Crystal & Symmetry & Method & Splitting between the lowest CB and the next like-spin CB [eV] \\
\hline
TlFeCrF6 & C2 & ML-r2SCAN+U & 0.12 \\
CsMg2NpS5 & Immm & ML-r2SCAN+rVV10 & 0.06 \\
V3O5H & P2/m & ML-r2SCAN+U & 0.02 \\
Sr2FeBi2O6 & C2/m & ML-r2SCAN+U & 0.52 \\
InNi2RhF10 & R-3c & ML-r2SCAN+U & 0.06 \\
C12H8Cl2N4Cr & P21/c & ML-r2SCAN+rVV10 & 0.00 \\
Ho2Ti3V5O18 & Pm & ML-r2SCAN+U & 0.02 \\
K2CuBr2Cl2 & Cmce & ML-r2SCAN+rVV10 & 0.01 \\
Zn2Co2O5 & P2/c & ML-r2SCAN+U & 0.03 \\
K2Rb6Pu2AgO11 & Immm & ML-r²SCAN & 0.04 \\
Rb2CrSnSbSe3 & Cm & ML-r2SCAN+rVV10 & 0.22 \\
Na2ZnCo2O6 & C2/m & ML-r²SCAN & 0.08 \\
Y6Fe6Sn4O21 & Cm & ML-r²SCAN & 0.17 \\
RbBaPuSe4 & I4mm & ML-r²SCAN & 0.00 \\
Ba6CoN5 & P63/mcm & ML-r²SCAN & 0.01 \\
Fe(H2TaO4)3 & R-3c & ML-r2SCAN+U & 0.00 \\
KLiPuO3 & P21/m & ML-r²SCAN & 0.02 \\
BaMnGeS4 & Fdd2 & ML-r2SCAN+rVV10 & 0.02 \\
MnSeO4 & C2/c & ML-r2SCAN+U & 1.11 \\
LiMnSnO4 & Imma & ML-r2SCAN+U & 0.71 \\
Fe3GeO6 & Cm & ML-r2SCAN+U & 0.10 \\
Fr8RbNp3UTa3O20 & P-1 & ML-r²SCAN & 0.07 \\
NpAsS4 & I4_1/acd & ML-r²SCAN & 0.00 \\
CsLiMnSe2 & I-4m2 & ML-r2SCAN+rVV10 & 0.07 \\
Sr2MnPuSe5 & Cmc2_1 & ML-r2SCAN+rVV10 & 0.00 \\
Tl3Ce2PuSe6 & C2/m & ML-r2SCAN+rVV10 & 0.02 \\
h-DyMnO3 & - & ML-r2SCAN+U & 0.02 \\
EuGe3IO4 & Cmc2_1 & ML-r2SCAN+rVV10 & 0.03 \\
C28H24NiN18 & P-1 & ML-r2SCAN+rVV10 & 0.12 \\
CaCd2NpO6 & R3 & ML-r²SCAN & 0.02 \\
MgMn3I8 & R-3m & ML-r2SCAN+U+rVV10 & 0.07 \\
Sc3Al2FeAs2O14 & Cmc2_1 & ML-r²SCAN & 0.01 \\